Estimated by a model fitted to DFT

{"compound": "TbAs(100)/LaOBr(001) interface", "method": "ML-r2SCAN+rVV10", "remark": "this method failed a lab check: work of separation", "W_sep [J/m2]": 0.6}
{"compound": "Fm-3m Co(110) on Pnma LaYO3(001)", "method": "ML-r2SCAN+rVV10", "remark": "this method failed a lab check: work of separation", "W_sep [J/m2]": 2.07}
{"compound": "SiS2(110)/Ba3P4(010) interface", "method": "ML-r2SCAN+rVV10", "W_sep [J/m2]": 0.34}
{"compound": "Immm Nb3B4(001) on P63/mmc BaNiO3(10-10)", "method": "ML-r2SCAN+rVV10", "remark": "this method failed a lab check: work of separation", "W_sep [J/m2]": 3}
{"compound": "RuAl(110)/Sn(110) interface", "method": "ML-r2SCAN+rVV10", "W_sep [J/m2]": 2.58}
{"compound": "Ag3Sn(001)/RbHoO2(0001) interface", "method": "ML-r2SCAN+rVV10", "remark": "this method failed a lab check: work of separation", "W_sep [J/m2]": 0.4}
{"compound": "LaSeF(0001)/Rb2PtS2(011) interface", "method": "ML-r2SCAN+rVV10", "W_sep [J/m2]": 0.55}
{"compound": "YCu5(10-10)/ZrH2(101) interface", "method": "ML-r2SCAN+rVV10", "W_sep [J/m2]": 2.25}
{"compound": "cubic TaN(100)/Mg2Ge(110) interface", "method": "ML-r2SCAN+rVV10", "remark": "this method failed a lab check: work of separation", "W_sep [J/m2]": 1.49}
{"compound": "Sc2C(01-11)/Mo(111) interface", "method": "ML-r2SCAN+rVV10", "W_sep [J/m2]": 3.08}
{"compound": "PrMg2(110)/BaAg2(112) interface", "method": "ML-r2SCAN+rVV10", "W_sep [J/m2]": 1.58}
{"compound": "Li2Se(110)/AgScO2(01-12) interface", "method": "ML-r2SCAN+rVV10", "W_sep [J/m2]": 0.65}
{"compound": "HfIr3(110)/Sr2Ta2O7(010) interface", "method": "ML-r2SCAN+rVV10", "remark": "this method failed a lab check: work of separation", "W_sep [J/m2]": 1.74}
{"compound": "I4/m Nb4N5(001) on P213 RhSi(100)", "method": "ML-r2SCAN+rVV10", "W_sep [J/m2]": 2.07}
{"compound": "Au(111) on V-ended VB2(0001) (aluminium diboride structure)", "method": "ML-r2SCAN+rVV10", "remark": "this method has passed no lab check, and failed one on pairs that react", "W_sep [J/m2]": 4.3}
{"compound": "Tl(0001)–TiSi(110) (FeB structure) interface", "method": "ML-r2SCAN+rVV10", "remark": "this method has passed no lab check, and failed one on pairs that react", "W_sep [J/m2]": 1.25}
{"compound": "Ca2Si(001)/K2S3(100) interface", "method": "ML-r2SCAN+rVV10", "W_sep [J/m2]": 1.22}
{"compound": "HfPdSn(110)/MgSe2(110) interface", "method": "ML-r2SCAN+rVV10", "W_sep [J/m2]": 2.43}
{"compound": "ThSe(100)/Zr3Te(100) interface", "method": "ML-r2SCAN+rVV10", "W_sep [J/m2]": 1.76}
{"compound": "Pd(111)/Y2S3(10-1) interface", "method": "ML-r2SCAN+rVV10", "remark": "this method failed a lab check: work of separation", "W_sep [J/m2]": 1.27}
{"compound": "TaN(11-20) (P-62m)/Ti5Si4(001) interface", "method": "ML-r2SCAN+rVV10", "W_sep [J/m2]": 3.29}
{"compound": "R-3m CuRhO2(10-11) on F-43m InP(100)", "method": "ML-r2SCAN+rVV10", "W_sep [J/m2]": 2.18}
{"compound": "RuAl(100)/Ti3Al(10-10) interface", "method": "ML-r2SCAN+rVV10", "W_sep [J/m2]": 6.41}
{"compound": "V2AlC(0001)/ZrB12(111) interface", "method": "ML-r2SCAN+rVV10", "W_sep [J/m2]": 7.68}
{"compound": "VB(010)/MgO(100) interface", "method": "ML-r2SCAN+rVV10", "remark": "this method failed a lab check: work of separation", "W_sep [J/m2]": 3.13}
{"compound": "Sn(100) on S-ended Ti2SC(0001) (211 MAX structure)", "method": "ML-r2SCAN+rVV10", "remark": "this method has passed no lab check, and failed one on pairs that react", "W_sep [J/m2]": 1.09}
{"compound": "Ce(111)–Nb2O5(111) (B-type pentoxide structure) interface", "method": "ML-r2SCAN+rVV10", "remark": "this method failed a lab check: a work of adhesion's change between two substrates", "W_sep [J/m2]": 2.76}
{"compound": "Ti(0001)–NiSi(210) (MnP structure) interface", "method": "ML-r2SCAN+rVV10", "remark": "this method has passed no lab check, and failed one on pairs that react", "W_sep [J/m2]": 4.38}
{"compound": "V3Sb(110)/V3Sn(110) interface", "method": "ML-r2SCAN+rVV10", "W_sep [J/m2]": 6.85}
{"compound": "HfIr3(110)/Ga2Te5(101) interface", "method": "ML-r2SCAN+rVV10", "remark": "this method failed a lab check: work of separation", "W_sep [J/m2]": 2.91}
{"compound": "F-43m ZnSe(100) on P-3m1 MgBe2N2(10-11)", "method": "ML-r2SCAN+rVV10", "W_sep [J/m2]": 0.58}
{"compound": "Pm-3m LaSn3(110) on Pm-3m HoHg(100)", "method": "ML-r2SCAN+rVV10", "W_sep [J/m2]": 2.33}